{"compound": "(1-10)-oriented La9Y5As7C5 surface", "space_group": "#2", "method": "an ML model of the study of adsorption in HSE06+D4 (starting from r2SCAN's structures)", "E_ads(H) from HSE06+D4 [eV]": -1.07}
{"compound": "(001)-oriented Hf5Pb2C3 surface", "space_group": "#139", "method": "ML-RPBE", "DFT-RPBE CO adsorption energy [eV]": -0.37}
{"compound": "(110)-oriented YSc3Ga28Sb8P24 surface", "space_group": "#29", "method": "ML-RPBE", "hydrogen adsorption energy calculated with the RPBE functional [eV]": -0.04}
{"compound": "Nd2Bi2SnSiO", "space_group": "C2/m", "system": "(100) surface", "method": "ML-RPBE", "hydrogen adsorption energy calculated with the RPBE functional [eV]": -0.01}
{"compound": "(0001)-oriented Dy3Co13B2 surface", "space_group": "#191", "method": "ML-r²SCAN", "adsorption energy of NH3 calculated with the r²SCAN functional [eV]": -1.05}
{"compound": "(10-17)-oriented Y6Hf5N9 surface", "space_group": "#160", "method": "ML-RPBE", "hydrogen adsorption energy calculated with the RPBE functional [eV]": -1.07}
{"compound": "(10-17)-oriented Mg9Ga9Rh2W surface", "space_group": "#148", "method": "ML-RPBE", "sulfur adsorption energy calculated with the RPBE functional [eV]": -1.88}
{"compound": "(112)-oriented Mn5Ir4 surface", "space_group": "#139", "method": "ML-RPBE", "chlorine adsorption energy calculated with the RPBE functional [eV]": -1.30}
{"compound": "(10-11)-oriented yttrium diboride surface", "space_group": "#191", "method": "ML-r²SCAN", "H adsorption energy (r2SCAN) [eV]": -1.24}
{"compound": "(111)-oriented FeIr3Pt4Si4 surface", "space_group": "#215", "method": "an ML model of the study of adsorption in HSE06+D4 (starting from r2SCAN's structures)", "E_ads(O) from HSE06+D4 [eV]": 0.14}
{"compound": "La4O4TeSe", "space_group": "P-3m1", "system": "(0001) surface", "method": "ML-RPBE", "DFT-RPBE OH adsorption energy [eV]": 0.04}
{"compound": "(010)-oriented La2Ni2Ga surface", "space_group": "#64", "method": "ML-r²SCAN", "adsorption energy of HCOO calculated with the r²SCAN functional [eV]": -3.54}